| crystal | symmetry | theory | result |
|---|---|---|---|
| Fe₂Ni₃CuAl₆ | P-3m1 | ML-GGA-PBEsol | lead of parallel spins over the best other order -6 meV per magnetic atom |
| Fe₄Ir₃In | P-6m2 | ML-r²SCAN | largest atomic moment 3.20 μB |
| NbWZn₄ | F-43m | ML-r²SCAN | interband ε2 (1.25 eV) 26.4 |
| SrCaV2O7 | Pnma | ML-r²SCAN | vibrational free energy (200 K) 56.1 meV/atom |
| RaRhF₆ | R-3m | ML-r2SCAN shifted to the HSE06 gap | onset of direct absorption at 10 per μm 3.75 eV |
| Pt₅BiSb | P4/mmm | ML-r²SCAN | density 16.8 g/cm³ |
| Ba₂GeSi₅ | Cmcm | ML-r²SCAN | unscreened plasma energy of free electrons 3.27 eV |
| Ca₈Sb₄TeSe | C2 | ML-r2SCAN+rVV10 | hole density of states mass 0.62 m_e |